# Machine-learning estimates for possibly hypothetical materials

Calculations on the Ga₀.₇Si₀.₃O₁.₆₅/InGaAs₂ interface with ML-r2SCAN with hybrid band edges (remark: a learned potential made the glass; this method failed a lab check) yield a conduction band offset (insulator relative to the semiconductor) of 1.63 eV.
With ML-r2SCAN with hybrid band edges, we obtain for amorphous Ti0.8Hf0.2O2 on InP (remark: a learned potential made the glass; this method failed a lab check) a conduction band offset (insulator relative to the semiconductor) of 1.36 eV.
Calculations on the Ti₀.₉Zn₀.₁O₁.₃₈N₀.₃₅/Ge interface with ML-r2SCAN with hybrid band edges (remark: a learned potential made the glass; this method failed a lab check) yield a conduction band offset (insulator relative to the semiconductor) of 0.87 eV.
Calculations on the Nb₀.₆Ga₀.₄O₂.₁/SiGe interface with ML-r2SCAN with hybrid band edges (remark: a learned potential made the glass; this method failed a lab check) yield a conduction band offset (insulator relative to the semiconductor) of 0.74 eV.